Neither calculated nor measured, every value below is a machine-learned model's estimate of what the named method would find. Some random noise has been added.

The estimated r2SCAN prediction for the segregation energy (minimum dopant energy over interface sites minus its energy within the semiconductor) of the Sn_Ge substitutional defect at the V3Ir/Ge(001) interface (remark: an idealized interface) is -0.2 eV.
Applied to a monovacancy with three N substituted in its first shell in Si after capturing the Sc_i defect, estimated HSE06 gives the interstitial binding energy (relative to the existing neutral cluster and a distant neutral interstitial, positive if bound) as 3.4 eV.
Our estimated r2SCAN+rVV10 estimate of the work of separation after relaxation for the Ru(0001)/C-ended ζ-Fe2N-type W2C(110) interface after the addition of 0.53 ML of Al (remark: this method has passed no lab check, and failed one on pairs that react) is about 3.5 J/m².
Within the estimated HSE06 approximation, the trapping energy (energy released when the neutral cluster binds one more neutral interstitial) for one O atom in an interstitial position bound to the dopant-decorated vacancy B3V in Si (Fd-3m) takes the value 1.96 eV.
Using estimated r2SCAN, we find that the interface segregation energy (referenced to the dopant inside the semiconductor, negative if the best interface site attracts it) for the VRh3/Si(111) heterointerface hosting the In_Si substitutional defect (remark: an idealized interface) is -0.88 eV.
The table lists the estimated HSE06 pairing energy (isolated neutral defects minus neutral pair, positive if bound) for a pair of adjacent defects in germanium comprising the Cl interstitial and substitutional Sr on the Ge site as about 1.9 eV.
Applied to Te on the Si sublattice where PdGa5 meets Si(110) (remark: an idealized interface), estimated r2SCAN gives the minimum segregation energy (interface minus semiconductor interior, at the most favourable site) as about -2.35 eV.
In estimated HSE06, the pair stabilization energy (energy saved by combining two neutral defects into a neutral complex) associated with monolayer WSe2 containing the Mo_W substitutional defect and an added Cu atom on top of the layer as nearest neighbours is about 1.4 eV.
Estimated relaxed interfacial work of separation for the TiN(001)-on-WC-ended W2C(110) (ζ-Fe2N structure) interface carrying P at a dose of 5.0e14 cm^-2 (remark: not checked against measurements) (estimated r2SCAN): 0.91 J/m2.
Evaluating the relaxed separation work (lower of the values for leaving the impurity on the film or on the substrate) for an interface holding Cl at 11.3 atoms per nm² between Mo(110) and C-ended ζ-Fe2N-type W2C(110) (remark: not checked against measurements) with estimated r2SCAN gives 0.9 J/m².
For the binding energy (energy released when two neutral defects form a neutral pair) of Zn at a site normally held by W directly beside an empty W lattice site in bulk 2H-WS2, estimated HSE06 yields 0.4 eV.
Entry for an interface holding 10.4 atoms of Mg per square nanometre between Pt(111) and SiO2(001) (α-cristobalite structure) (remark: not checked against measurements): estimated r2SCAN relaxed separation energy per unit area = 2.0 J/m².
For F at an interstitial site held at a vacancy whose nearest neighbours include two Sn in silicon, estimated HSE06 gives the interstitial trapping energy (energy before capture minus energy after, neutral charge states throughout) as about 2.38 eV.
Estimated HSE06 defect-pair binding energy (all species neutral, positive for attraction) for the first-neighbour pair formed by one Nb atom in an interstitial position and Mg on the Cu sublattice in Cu2O: about 1.5 eV.
Property: incremental interstitial binding energy; system: germanium containing an extra Li atom between lattice sites attached to the vacancy-dopant cluster SeV (remark: all defects neutral); estimated HSE06 value: about 1.8 eV.
Estimated HSE06 predicts the pairing energy (isolated neutral defects minus neutral pair, positive if bound) for As on the O sublattice paired with one B atom in an interstitial position at nearest-neighbour distance in Ga2O3 (C2/m) to be 1.5 eV.
Question: For a pair of adjacent defects in θ-Al2O3 comprising a single Nb interstitial and F on the O sublattice, what is the neutral-pair binding energy in estimated HSE06? Answer: -0.3 eV.
